Output of a DFT surrogate for real and hypothetical materials:

Crystal & Space group & Case & Functional & Remark & Result \\
\hline
Ir (111)/TiO2-terminated SrTiO₃ (001) interface & - & - & ML-r²SCAN+rVV10 with HSE06 band edges & - & ΦBn 0.64 eV \\
ZnAl₂SnP₄ (112) & I4̄2m & from the bulk band edges & ML-HSE06 & - & IP 5.91 eV \\
(Ta₂O₅)₀.₇₄₃(B₂O₃)₀.₁₆₂(HfO₂)₀.₀₉₅ glass & - & - & ML-r²SCAN with HSE06's shift & a learned potential made the glass; this method failed a lab check & estimated Tauc band gap 4.74 eV \\
MgMn₂Ni₃ (110) & Cmmm & - & ML-r2SCAN & - & vacuum work function 3.77 eV \\
amorphous W69Zr14La14Si3 oxide & - & - & ML-r²SCAN+rVV10 & a learned potential made the glass & energy of formation ΔEf -2.61 eV atom⁻¹ \\
CdIn2CuSe4 & I-42d & - & ML-r2SCAN & - & mean linear CTE at 300 K 10.2 10⁻⁶/K \\
Pd₉Tl₂Sb (001) & I4mm & - & an ML model of the study of adsorption in HSE06 (starting from r²SCAN's structures) & - & adsorption energy E_ads of NH₃ calculated with the HSE06 hybrid functional -0.60 eV \\
LaMnN₃ & C2/m & Mn_N & ML-r²SCAN with HSE06 band edges & further charges may be stable & (0/+1) charge transition level above the VBM 0.89 eV \\
BaCaHf₄P₆ & P4mm & - & ML-r2SCAN & - & bulk elastic modulus 87 GPa \\
Al₃InCo₂Sb₃H₃ (011̄5) & R3̄m & - & ML-r2SCAN & - & E_surf 0.51 J/m2 \\
Zn₂ScTaO₆ & P2₁/m & - & ML-r2SCAN & - & high-frequency dielectric constant ε∞ (r2SCAN) 4.66 \\
Sc5SiSe5 & P42/nnm & - & ML-PBEsol & - & bulk elastic modulus 76 GPa \\